ML estimates.

At the ML-r2SCAN+rVV10 level, the (130) facet of Ag2SiTe2S in Cmc21 (from the bulk band edges) shows an ionization potential of 5.26 eV.
At the ML-HSE level, the (110) facet of GaGeAs2 in Cm (from the bulk band edges) shows an ionization potential of 5.02 eV.
At the ML-r²SCAN level, the (100) facet of SbB3O6 in P212121 (from the bulk band edges) shows an ionization potential of 7.43 eV.
According to ML-r²SCAN, the (001) surface of SrBi2(As2O7)2 in P-1 (from the bulk band edges) has an ionization potential of 6.59 eV.
According to ML-r2SCAN+rVV10, the (0001) facet of PtSe2 in R-3m (from the bulk band edges) has an ionization potential of 5.33 eV.
According to ML-r²SCAN, the (11-22) facet of Y(CO3)F in P-62m (from the bulk band edges) has an ionization potential of 7.30 eV.
At the ML-HSE level, the (110) surface of NaTl3Ce2S6 in C2/m (from the bulk band edges) shows an ionization potential of 5.24 eV.
According to ML-HSE, the (101) facet of AgHgS in C2/m (from the bulk band edges) has an ionization potential of 5.93 eV.
According to ML-r²SCAN, the (010) facet of MnNbAlWO6 in P-1 (from the bulk band edges) has an ionization potential of 4.67 eV.
According to ML-r²SCAN, the (10-1) facet of BaAlAsO5 in Pm (from the bulk band edges) has an ionization potential of 6.98 eV.
According to ML-r2SCAN+rVV10, the (011) facet of Ga2Se3 in P21/m (from the bulk band edges) has an ionization potential of 5.85 eV.
At the ML-HSE level, the (100) facet of Bi2Ru2O7 in Fd-3m (from the bulk band edges) shows an ionization potential of 4.85 eV.
According to ML-r2SCAN+rVV10, the (-111) facet of Hf3Si4O14 in P1 (from the bulk band edges) has an ionization potential of 8.07 eV.
At the ML-HSE level, the (121) surface of CdSiAsP in I212121 (from the bulk band edges) shows an ionization potential of 5.63 eV.
At the ML-HSE level, the (101) surface of BaCaAsF in P4/nmm (from the bulk band edges) shows an ionization potential of 3.38 eV.
At the ML-HSE level, the (010) facet of KPS2 in Cc (from the bulk band edges) shows an ionization potential of 5.27 eV.
According to ML-r²SCAN, the (01-12) facet of Sr2Pr2O5 in R-3m (from the bulk band edges) (remark: 4f levels left out) has an ionization potential of 4.12 eV.
According to ML-r²SCAN, the (112) facet of PrAsO4 in I41/amd (from the bulk band edges) (remark: 4f levels left out) has an ionization potential of 7.79 eV.
According to ML-HSE, the (0001) surface of Be2Cd5Hg4Te9Se2 in P-3m1 (from the bulk band edges) has an ionization potential of 5.56 eV.
According to ML-HSE, the (001) surface of Be2P2S6 in C2/m (from the bulk band edges) has an ionization potential of 6.87 eV.
At the ML-HSE level, the (230) facet of Ba3Al12Se20 in Pmn21 (from the bulk band edges) shows an ionization potential of 5.99 eV.
According to ML-r2SCAN+rVV10, the (010) facet of Mg2TiS4 in Pnma (from the bulk band edges) has an ionization potential of 6.72 eV.
At the ML-r²SCAN level, the (100) surface of OSi2B12 in Pnma (from the bulk band edges) shows an ionization potential of 5.99 eV.
At the ML-HSE level, the (111) facet of Sr6Ca2Cd3P10 in P4/m (from the bulk band edges) shows an ionization potential of 3.39 eV.
At the ML-HSE level, the (110) facet of K2H7Sb3O9 in P-1 (from the bulk band edges) shows an ionization potential of 6.01 eV.
At the ML-HSE level, the (010) facet of Gd7YRu4O24 in P212121 (from the bulk band edges) shows an ionization potential of 5.60 eV.
According to ML-HSE, the (110) facet of β-ZnB4O7 (from the bulk band edges) has an ionization potential of 8.22 eV.
At the ML-r²SCAN level, the (100) facet of In2Ge2S7 in C2/m (from the bulk band edges) shows an ionization potential of 6.83 eV.
According to ML-r2SCAN+rVV10, the (101) facet of Na3CdBr5 in I4/mcm (from the bulk band edges) has an ionization potential of 6.82 eV.
At the ML-r²SCAN level, the (0001) facet of α-Zr2N2S (from the bulk band edges) shows an ionization potential of 6.34 eV.
According to ML-r2SCAN+U, the (10-4) facet of CsCuFeF6 in P-1 (from the bulk band edges) has an ionization potential of 7.10 eV.
According to ML-r²SCAN, the (101) facet of CdSnO3 in Pnma (from the bulk band edges) has an ionization potential of 6.85 eV.